Estimates from a network trained on simulations for materials that may not exist (not simulated directly).

ML-DFT (r2SCAN) run on Nb3Ti4 (space group I4/mmm) finished: states at the Fermi level = 1.21 per eV per atom
ML-DFT (r2SCAN) run on NiZn3 (space group P-1) finished: mean interband ε2 from 800 to 2500 nm = 31.2
ML-r²SCAN, against HSE06's band edges run on Ag2CdSiTeSe3 (space group Cm), Sn incorporated on the Te sublattice finished: defect's deepest level, from the nearer band edge = 0.391 eV
ML-DFT (r2SCAN) run on TaSbB3 (space group Cmcm) finished: interband ε2 (1.5 eV) = 23.8
ML-DFT (r2SCAN) run on SrMgIr (space group P-62m) finished: states at Fermi level = 0.434 per eV per atom
ML-r²SCAN+rVV10 run on Sc4MgNb3 (space group Pmma) finished: net moment = 0.001 μB per atom
ML-r²SCAN+U+rVV10 run on Rb3MnI5 (space group I4/mcm) finished: vibrational free energy (100 K) = -1.8 meV/atom
ML-r²SCAN+rVV10 run on C7H5CdN3Au2 (space group P21/c) finished: universal anisotropy index = 6.7
ML-DFT (r2SCAN) run on Ca2AlTiGe2O9F (space group P1), at a temperature of 300 K finished: lattice thermal conductivity (c) = 3.54 W/(m K)
ML-DFT (r2SCAN) run on CaPtZnFe (space group F-43m) finished: interband ε2 (1 eV) = 35.1
ML-DFT (r2SCAN) run on FeCo2Cu (space group P4/nmm) (remark: probably metallic, and in good metals electrons carry most of the heat) finished: minimum lattice thermal conductivity = 1.34 W/(m K)
ML-r²SCAN and r²SCAN+rVV10 run on ClO2F (space group P212121) finished: ionic permittivity = 2.58
ML-r²SCAN+U run on NaSmZnWO6 (space group P21), at 300 K finished: median lifetime (heat carriers) = 10.1 ps
ML-DFT (r2SCAN) run on Ca5Ru3O13 (space group C2), at 300 K finished: lattice thermal conductivity in 100 nm grains = 2.19 W/(m K)
ML-DFT (r2SCAN) run on ZrNb2B6 (space group C222) finished: lowest plasmon = 22.8 eV
ML-DFT (r2SCAN) run on BaLa3GeBi (space group P21/m) finished: states at the Fermi level = 0.599 per eV per atom